Estimated by a model fitted to DFT

When the In_Sn substitutional defect immediately neighbouring Mg occupying one Sn site in rutile SnO2 (P42/mnm) is calculated with estimated HSE06 (remark: shallow levels aren't counted), the ε(0/-1) above the valence band maximum is 1.02 eV.

When La on Zn's site next to N on Se's site in zinc-blende ZnSe is calculated with ML-predicted HSE06, the binding energy in the neutral charge state is 3.24 eV.

When a complex of boron substituting for silicon and a sulfur atom occupying a germanium site in zinc-blende SiGe (F-43m) (an ordered alloy) is calculated with estimated HSE06, the neutral binding energy is 1.33 eV.

When In on the Ga sublattice and the Ag-on-Ga substitution on neighbouring sites in hexagonal GaN is calculated with estimated HSE06, the binding energy of the neutral pair is 0.02 eV.

We ran estimated r2SCAN on tantalum migration by the vacancy mechanism in YOF (R-3m) (rhombohedral, on Y's site, paired with a vacancy of Y, charge -1) and found that its long-range migration barrier is 3.45 eV.

When a single Al atom replacing Si paired with one Cl atom in place of a host C atom at nearest-neighbour distance in 4H-SiC (P63mc) is calculated with surrogate HSE06, the binding energy (positive if they attract) (Al_Si(-1) + Cl_C(+3) → Al_Si–Cl_C(+2)) is 2.08 eV.

We ran ML-HSE06 on substitutional W on the Zn site directly beside substitutional Y on the Zn site in InGaZnO4 (P2/m) (an ordered alloy) and found that its binding energy of the neutral pair is -0.05 eV.

When Si on the B sublattice and the N interstitial side by side in bulk hexagonal BN is calculated with ML-HSE06, the energy gain upon Si_B(-1) + N_i(-1) → Si_B–N_i(-2) is 2.52 eV.